Surrogate-model predictions (not first-principles results)

CuGe6Mn4Ni6 (Im-3m), (110) surface plane
functional: ML-r2SCAN meta-GGA
r²SCAN adsorption energy of S: -2.0 eV

C8CrSc15 (P3m1), (01-12) surface plane
functional: ML-r2SCAN meta-GGA
r²SCAN adsorption energy of S: -3.9 eV